Approximate values from a learned model for known or invented materials.

formula & symmetry & case & method & surface energy γ [J/m²] \\
\hline
Ca3In2O6 & Pc & (001) surface & ML-DFT (r2SCAN) & 1.1 \\
Mn3Rh & P4/mmm & (221) surface & ML-DFT (r2SCAN) & 1.9 \\
(03$\bar{3}$2)-oriented Cd$_{3}$Ga$_{3}$SbSi$_{2}$O$_{14}$ surface & P321, trigonal & - & ML-DFT (r2SCAN) & 1.1 \\
(11$\bar{2}$1)-oriented Pb$_{6}$OBr$_{2}$ surface & P6/mmm, hexagonal & - & ML-DFT (r2SCAN) & 0.2 \\
(010)-oriented Ba$_{3}$Pd$_{2}$S surface & Cmmm, orthorhombic & - & ML-DFT (r2SCAN) & 0.3 \\
(10$\bar{1}$4)-oriented LiTaN$_{2}$ surface & R$\bar{3}$m, rhombohedral & - & ML-DFT (r2SCAN) & 1.1 \\
(310)-oriented Rb$_{3}$NbS$_{4}$ surface & I$\bar{4}$3m, cubic & - & ML-r2SCAN+rVV10 & 0.4 \\
NdBe2Ge2 & I4/mmm & (001) surface & ML-DFT (r2SCAN) & 1.0 \\